YTl<sub>6</sub>H<sub>8</sub> (space group Fm-3m) by ML-r2SCAN → incompressibility 21.7 GPa
W<sub>42</sub>Tc<sub>6</sub>Si<sub>11</sub> (space group Pm) by ML-r2SCAN → shear modulus G 155 GPa
amorphous 55In<sub>2</sub>O<sub>3</sub>·45K<sub>2</sub>O by ML-r²SCAN+rVV10 (remark: a learned potential made the glass) → gravimetric density 5.13 g/cm^3
Be<sub>10</sub>Sn<sub>4</sub>Ge<sub>6</sub>As<sub>5</sub>P<sub>15</sub> (space group Cm) by ML-r2SCAN → lattice contribution to the thermal conductivity at 300 K (directional average, single isotope per element, r2SCAN + BTE) 31.7 W/m-K